Approximate values: calculated results with some random noise added.

Evaluating the unrelaxed work of separation for 1L-MoTe<sub>2</sub> supported on Ta(110) with approximate r²SCAN+rVV10 gives about 1.85 J/m².
For reference, the approximate r²SCAN unrelaxed work of separation for a film of Nb<sub>3</sub>La on amorphous ZrO<sub>2</sub> (remark: a learned potential made the glass) is about 2.9 J/m².
Modelling a film of crystalline Ta<sub>3</sub>Ni on amorphous ZrO<sub>2</sub>, with 2 interfacial O atoms per nm² (remark: a learned potential made the glass) with approximate r²SCAN, one finds that the unrelaxed work of separation is about 3.3 J/m².
Using approximate r²SCAN, we find that the unrelaxed work of separation for a film of crystalline HfAlN<sub>2</sub> on amorphous Al<sub>2</sub>O<sub>3</sub>, with 2 interfacial O atoms per nm² (remark: a learned potential made the glass) is about 3.27 J/m².
The predicted unrelaxed work of separation for monolayer MoSSe (S side down) on Sn(101), using approximate r²SCAN+rVV10, is 0.58 J/m².
Q: What is the approximate r²SCAN unrelaxed work of separation for crystalline NbAlN2 on amorphous Al2O3 (remark: a learned potential made the glass)? A: about 2.7 J/m².
Density functional theory with approximate r²SCAN puts the unrelaxed work of separation for a film of largely disordered Cr<sub>3</sub>Ca on amorphous HfO<sub>2</sub> (remark: a learned potential made the glass) at about 3.95 J/m².
Evaluating the unrelaxed work of separation for a film of PtV on amorphous ZrO<sub>2</sub> (remark: a learned potential made the glass) with approximate r²SCAN gives 2.73 J/m².
In the approximate r²SCAN description of a film of crystalline Mo<sub>3</sub>TiN<sub>4</sub> on amorphous Al<sub>2</sub>O<sub>3</sub>, with 2 interfacial O atoms per nm² (remark: a learned potential made the glass), the unrelaxed work of separation is 2.27 J/m².
Our approximate r²SCAN+rVV10 estimate of the unrelaxed work of separation for 1L-MoS<sub>2</sub> supported on Sb(0001) is about 0.7 J/m².
Approximate r²SCAN | Mg3Ta on amorphous SiO2 (remark: a learned potential made the glass) | unrelaxed work of separation | about 1.4 J/m²
Entry for a film of Zr<sub>3</sub>Sr on amorphous Al<sub>2</sub>O<sub>3</sub> (remark: a learned potential made the glass): approximate r²SCAN unrelaxed work of separation = about 2.00 J/m².
What does approximate r²SCAN give for the unrelaxed work of separation of a film of crystalline W<sub>3</sub>Pt on amorphous Al<sub>2</sub>O<sub>3</sub>, with 2 interfacial O atoms per nm² (remark: a learned potential made the glass)? 2.97 J/m².
Approximate r²SCAN predicts the unrelaxed work of separation for a film of Ni<sub>3</sub>Co on amorphous HfSiO<sub>4</sub> (remark: a learned potential made the glass) to be about 1.4 J/m².
Approximate r²SCAN puts the unrelaxed work of separation for a film of Zn<sub>3</sub>Lu on amorphous HfO<sub>2</sub> (remark: a learned potential made the glass) at about 2.5 J/m².
What does approximate r²SCAN+rVV10 give for the unrelaxed work of separation of 1L-WS<sub>2</sub> supported on W(111) (remark: the sheet didn't stay whole)? about 1.7 J/m².
Result for a film of crystalline Nb<sub>3</sub>WC<sub>4</sub> on amorphous ZrO<sub>2</sub>, with 7 interfacial O atoms per nm² (remark: a learned potential made the glass), approximate r²SCAN level, unrelaxed work of separation: about 3.56 J/m².
Based on approximate r²SCAN, the unrelaxed work of separation for a film of crystalline Mo<sub>3</sub>AlN<sub>4</sub> on amorphous ZrO<sub>2</sub>, with 7 interfacial O atoms per nm² (remark: a learned potential made the glass) is estimated at about 4.52 J/m².
